{"compound": "(1 0 2) InRhMg2 surface", "space_group": "P4/mmm", "method": "ML-RPBE", "DFT (RPBE) adsorption energy for H* [eV]": -0.44}
{"compound": "melt-quenched amorphous MgO/Al2O3-doped SiO2 (21.3 mol% MgO and 1.5 mol% Al2O3)", "method": "ML-r2SCAN with HSE06's shift", "remark": "a learned potential made the glass; this method failed a lab check", "estimated optical band gap (Tauc) [eV]": 6.57}
{"compound": "melt-quenched amorphous Se48As29Ti23", "method": "ML-r2SCAN+rVV10", "remark": "a learned potential made the glass", "modulus of elasticity [GPa]": 30.9}
{"compound": "TcScLiKF9", "space_group": "P-1", "method": "ML-HSE06", "ion-clamped dielectric constant": 2.17}
{"compound": "a-Co83Si11Fe6", "method": "ML-r2SCAN", "remark": "a learned potential made the glass; the modulus is about 15% above a fully relaxed glass's", "modulus of elasticity [GPa]": 162}
{"compound": "(1 0 0) VCaSi3O8 surface", "space_group": "P-1", "method": "ML-r2SCAN", "IP [eV]": 3.74}
{"compound": "Pbca PdSe2(001) on Pnma YFeO3(001)", "method": "ML-r2SCAN+rVV10 with HSE06 band edges", "valence band offset ΔEv (positive if lower in YFeO3) [eV]": 1.49}
{"compound": "(1 0 1) GaNaSi2C3 surface", "space_group": "P42/mmc", "method": "ML-r2SCAN", "surface energy γ [J/m²]": 0.97}
{"compound": "(1 0 1) CaCu2O5 surface", "space_group": "Pnnm", "method": "ML-r2SCAN", "surface energy γ [J/m²]": 0.46}
{"compound": "CoY2Pt", "space_group": "Pnma", "method": "ML-r2SCAN", "bare plasma frequency ωpl [eV]": 1.81}
{"compound": "K2LiCoH6", "space_group": "P4/mbm", "method": "ML-HSE06", "estimated Eg [eV]": 4.26}
{"compound": "AgBiW2O8 (silver bismuth tungstate)", "space_group": "C2/m", "method": "ML-HSE06", "ion-clamped dielectric constant": 4.81}